Machine-learning estimates (not simulated directly):

Compound, Symmetry, System, Functional, Remark, Result
rhombohedral Bi2Te3(0001) deposited on cubic CaTe(100), -, -, ML-r²SCAN+rVV10, this method failed a lab check, ideal work of separation 0.32 J m-2
Na3Si2GeAs4, "Ibam, No. 72", -, ML-DFT (r2SCAN), -, average linear thermal expansivity at T = 300 K 23.0 ppm/°C
Ba4Zr3O10, I4/mmm, "Ba and Zr on each other's sites, charge: 0", ML-DFT (r2SCAN), -, site-exchange energy for two neighboring atoms 5.35 eV
"interface between TiB and Si(100), with segregated W", -, -, ML-DFT (r2SCAN), -, areal energy density of the interface 1.13 J m-2
amorphous Ga0.6Al0.4O1.5 on 4H-SiC, -, -, ML-r²SCAN with hybrid band edges, a learned potential made the glass; this method failed a lab check, Ec(Ga0.6Al0.4O1.5) - Ec(4H-SiC) -0.46 eV
"aluminum-arsenic-tellurium-selenium glass (30 at.% Al, 27 at.% As, 34 at.% Te and 9 at.% Se)", -, -, ML-r²SCAN+rVV10, a learned potential made the glass, Young's modulus E 31.9 GPa
Zr2Ag on GaP(001), -, -, ML-DFT (r2SCAN), -, areal energy density of the interface -1.23 J m-2
cubic MgAl2O4(110) covered by rock-salt KI(110), -, -, ML-r²SCAN+rVV10 with HSE06 band edges, -, Ev(KI) - Ev(MgAl2O4) 1.35 eV